Task: estimate the ML-r2SCAN+rVV10 result for C8H8FNO2 (102) in P21/c, monoclinic.
Answer: ionization potential 5.65 eV